Learned estimates of DFT results.

With ML-r2SCAN+rVV10, we obtain for Ra₃Sn₂Bi₃ (space group I4̄2d) a plasma energy ħω_p of 1.62 eV.